Estimates for ideal, clean interfaces

formula	method	remark	result
Pt (100)/hexagonal La (0001) interface	estimated r²SCAN+rVV10	-	interface separation energy 4.83 J m⁻²
TaB (010)/RbI (110) interface	estimated r²SCAN+rVV10	this method failed a lab check: work of separation	interface separation energy 0.58 J m⁻²
Cr3C2 (100)/Al (110) interface	estimated r²SCAN+rVV10	-	interface separation energy 3.94 J m⁻²
Ta (111)/KTbS2 (0001) interface	estimated r²SCAN+rVV10	this method failed a lab check: work of separation	interface separation energy 0.44 J m⁻²
NbAs (001)/NdGa2 (10-11) interface	estimated r²SCAN+rVV10	-	interface separation energy 3.22 J m⁻²
Cmc21 WP2(010) on Ima2 Sr2In2O5(100)	estimated r²SCAN+rVV10	this method failed a lab check: work of separation	interface separation energy 1.72 J m⁻²
Pnma CaZrO3(001) on Pnma SrHfO3(001)	estimated r²SCAN+rVV10	-	interface separation energy 3.11 J m⁻²
Gd2BiO2 (001)/orthorhombic CaSnO3 (010) interface	estimated r²SCAN+rVV10	this method failed a lab check: work of separation	interface separation energy 3.31 J m⁻²
LaPb3 (110)/NaHoS2 (0001) interface	estimated r²SCAN+rVV10	this method failed a lab check: work of separation	interface separation energy 0.96 J m⁻²
P4/mmm TiAlN2(110) [rock salt (100)] on I4/mcm Ta2Ni(110)	estimated r²SCAN+rVV10	-	interface separation energy 3.15 J m⁻²
Rb2O (111)/BaSiO3 (001) interface	estimated r²SCAN+rVV10	-	interface separation energy 0.48 J m⁻²
CdBr2 (0001)/MnPS3 (001) interface	estimated r²SCAN+rVV10	-	interface separation energy 0.2 J m⁻²
KNiF3 (100)/MgIn2S4 (100) interface	estimated r²SCAN+rVV10	-	interface separation energy 0.53 J m⁻²
P-6m2 WC(11-20) on R-3 MgTiO3(0001)	estimated r²SCAN+rVV10	this method failed a lab check: work of separation	interface separation energy 1.66 J m⁻²
ZrC (100)/AgGaS2 (101) interface	estimated r²SCAN+rVV10	this method failed a lab check: work of separation	interface separation energy 1.13 J m⁻²
Sb2Te (0001)/WB (001) interface	estimated r²SCAN+rVV10	-	interface separation energy 1.2 J m⁻²
La(111) on Mo2N(001) (anti-anatase structure)	estimated r²SCAN+rVV10	this method has passed no lab check, and failed one on pairs that react	work of interfacial separation per unit area 2.75 J m⁻²
NbSe3 (10-1)/cubic HfO2 (110) interface	estimated r²SCAN+rVV10	this method failed a lab check: work of separation	interface separation energy 0.43 J m⁻²
Zn(0001) on PbF2(110) (fluorite structure)	estimated r²SCAN+rVV10	this method failed a lab check: a work of adhesion's change between two substrates	work of interfacial separation per unit area 0.34 J m⁻²
SrMnO3 (100)/TmOI (001) interface	estimated r²SCAN+rVV10	-	interface separation energy 0.52 J m⁻²
V3Ge (111)/Ni3Sn4 (001) interface	estimated r²SCAN+rVV10	-	interface separation energy 3.27 J m⁻²
monoclinic MoO2 (010)/ZnSnF6 (01-12) interface	estimated r²SCAN+rVV10	this method failed a lab check: work of separation	interface separation energy 0.88 J m⁻²
Al (110)/MgCN2 (11-20) interface	estimated r²SCAN+rVV10	this method failed a lab check: work of separation	interface separation energy 0.63 J m⁻²
V (110)/FeCo (110) interface	estimated r²SCAN+rVV10	-	interface separation energy 5.58 J m⁻²